Estimated by a model fitted to DFT

ML-estimated HSE06 hybrid DFT gives N at the C position paired with F at the Si position (N(C)–F(Si)) in 3C-SiC (#216) (remark: shallow levels aren't counted) a (2+/+) CTL above the VBM of 1 eV. estimated HSE06 hybrid DFT predicts that Ge on In's site next to interstitial Cu in bixbyite In2O3 (Ia-3) (remark: shallow levels aren't counted) has a (3+/2+) CTL above the VBM of 1.11 eV. ML-estimated HSE06 hybrid DFT gives W at the La position paired with Si at the La position (W(La)–Si(La)) in A-type La2O3 (remark: shallow levels aren't counted) a (+/0) CTL above the VBM of 4.34 eV. ML-estimated HSE06 hybrid DFT gives Cu at an interstitial site paired with Te at a substitutional site (Cu(i)–Te(Si)) in Si-I (remark: shallow levels aren't counted) a (+/0) CTL above the VBM of 1.01 eV. estimated HSE06 hybrid DFT gives Mn at an interstitial site paired with O at the N position (Mn(i)–O(N)) in hexagonal BN (remark: shallow levels aren't counted) a (0/−) CTL above the VBM of 5.36 eV. ML-estimated HSE06 hybrid DFT gives Ni at an interstitial site paired with Cl at the O position (Ni(i)–Cl(O)) in anatase (TiO2) (remark: shallow levels aren't counted) a (5+/3+) CTL above the VBM of 0.95 eV. ML-predicted HSE06 hybrid DFT gives Ge on Zn's site next to interstitial Li in wurtzite ZnO (P63mc) (remark: shallow levels aren't counted) a (3+/+) CTL above the VBM of 1.89 eV. surrogate HSE06 hybrid DFT gives Cr at an interstitial site paired with Co at an interstitial site (Cr(i)–Co(i)) in 2H-AlN (remark: shallow levels aren't counted) a (5+/4+) CTL above the VBM of 0 eV. ML-predicted HSE06 hybrid DFT predicts that Zr on Sr's site next to a vacancy of Ti in tetragonal SrTiO3 (I4/mcm) (remark: shallow levels aren't counted) has a (2+/2−) CTL above the VBM of 1.15 eV. ML-HSE06 hybrid DFT gives Be at the Zr position paired with Al at the Zr position (Be(Zr)–Al(Zr)) in monoclinic ZrO2 (#14) (remark: shallow levels aren't counted) a (−/3−) CTL above the VBM of 1.91 eV. ML-HSE06 hybrid DFT predicts that K at an interstitial site paired with N at the Ge position (K(i)–N(Ge)) in zinc-blende Si0.5Ge0.5 (alloy with ordered site occupancy) (remark: shallow levels aren't counted) has a (+/0) CTL above the VBM of 0.14 eV. estimated HSE06 hybrid DFT gives Li at an interstitial site paired with an O-site vacancy (Li(i)–V(O)) in baddeleyite-type HfO2 (remark: shallow levels aren't counted) a (+/0) CTL above the VBM of 4.76 eV. surrogate HSE06 hybrid DFT gives H at an interstitial site paired with Cr at an interstitial site (H(i)–Cr(i)) in wurtzite GaN (remark: shallow levels aren't counted) a (2+/+) CTL above the VBM of 1.64 eV. ML-predicted HSE06 hybrid DFT predicts that Cd at the Be position paired with C at the O position (Cd(Be)–C(O)) in wurtzite BeO (#186) (remark: shallow levels aren't counted) has a (0/−) CTL above the VBM of 4.33 eV. ML-predicted HSE06 hybrid DFT predicts that Pt on C's site next to interstitial Ni in C (Fd-3m) (remark: shallow levels aren't counted) has a (+/0) CTL above the VBM of 1.68 eV. ML-predicted HSE06 hybrid DFT predicts that B on Ge's site next to Cl on Ge's site in diamond-cubic Ge (Fd-3m) (remark: shallow levels aren't counted) has a (+/0) CTL above the VBM of 0.49 eV. ML-predicted HSE06 hybrid DFT gives Sc on Si's site next to interstitial Cu in α-quartz SiO2 (P3221) (remark: shallow levels aren't counted) a (0/2−) CTL above the VBM of 6.69 eV. ML-predicted HSE06 hybrid DFT predicts that Re at the Hf position paired with antisite O on the Zr sublattice (Re(Hf)–O(Zr)) in ordered Hf0.5Zr0.5O2 (#7) (alloy with ordered site occupancy) (remark: shallow levels aren't counted) has a (2−/3−) CTL above the VBM of 4.05 eV.